Predictions of a model fitted to DFT for known or invented materials (not first-principles results):

Formula & Theory & Unrelaxed W_sep [J m⁻²] \\
\hline
1L antimonene supported on Zr(10-10) & ML-r2SCAN+rVV10 & 5.14 \\